Rough figures, taken from calculations and perturbed at random

approximate hybrid DFT (HSE06) predicts that the Ti$_\text{Al}$–C$_\text{O}$ center in α-aluminum(III) oxide (space group R$\bar{3}$c) (remark: C_O–Ti_Al(+7) may not be converged; C_O–Ti_Al(+5) may not be converged; the host may rearrange around C_O–Ti_Al(+7)) has a (7+/5+) CTL above the VBM of 0.64 eV.
approximate hybrid DFT (HSE06) gives Nb on Hf's site next to a vacancy of Hf in monoclinic HfO2 (space group P21/c) (remark: Nb_Hf–v_Hf(-4) may not be converged; Nb_Hf–v_Hf can rearrange into a lower defect) a (3−/4−) CTL above the VBM of 4.87 eV.